Estimates for ideal, clean interfaces

* I-43d Y2C3(110) on P4/mmm FePt(101): estimated r²SCAN+rVV10 separation work 2.4 J/m2
* titanium carbide (100) (Fm-3m) on Cu3Al(021) (Pmmn): estimated r²SCAN+rVV10 separation work 1.9 J/m2
* R-3m Ba3V2O8(01-12) on R-3m KLaTe2(10-14): estimated r²SCAN+rVV10 separation work 0.5 J/m2
* Fm-3m AgBr(111) on Fm-3m ThO2(111): estimated r²SCAN+rVV10 separation work 0.6 J/m2
* zinc orthostannate (010) (Imma) [spinel (110)] on beryllium sulfide (110) (F-43m): estimated r²SCAN+rVV10 separation work 1.6 J/m2
* copper(111) (Fm-3m) on platinum manganese (110) (P4/mmm): estimated r²SCAN+rVV10 separation work 3.3 J/m2
* P63/mmc Ti(0001) on P4/nmm LaOF(100): estimated r²SCAN+rVV10 (remark: this method failed a lab check: work of separation) separation work 1.6 J/m2
* V3Sn(100) (Pm-3n) on ThNi2(0001) (P6/mmm): estimated r²SCAN+rVV10 separation work 4.4 J/m2
* molybdenum dioxide (100) (P42/mnm) on cadmium sulfide (0001)A (P63mc): estimated r²SCAN+rVV10 (remark: this method failed a lab check: work of separation) separation work 0.8 J/m2
* ceria(111) (Fm-3m) on zinc diphosphide (001) (P43212): estimated r²SCAN+rVV10 separation work 0.9 J/m2
* Cmc21 SrBi2Ta2O9(100) on Fm-3m BaO(100): estimated r²SCAN+rVV10 separation work 1.3 J/m2
* BaNb4O6(001) (P4/mmm) on ytterbium disilicide (10-11) (P6/mmm): estimated r²SCAN+rVV10 separation work 1.2 J/m2
* nickel diantimonide (010) (Pnnm) on zinc diarsenide (100) (P21/c): estimated r²SCAN+rVV10 (remark: this method failed a lab check: work of separation) separation work 0.7 J/m2
* TiRe(100) (Pm-3m) on AlInAs2(100) (P-4m2) [zincblende (110)]: estimated r²SCAN+rVV10 (remark: this method failed a lab check: work of separation) separation work 3.4 J/m2
* molybdenum(110) bonded to molybdenum diboride (01−12): estimated r²SCAN+rVV10 (remark: this method has passed no lab check, and failed one on pairs that react) ideal work of separation (W_sep) 4.4 J/m2
* P4/mcc TaTe4(100) on P63/mmc Hf(0001): estimated r²SCAN+rVV10 separation work 2 J/m2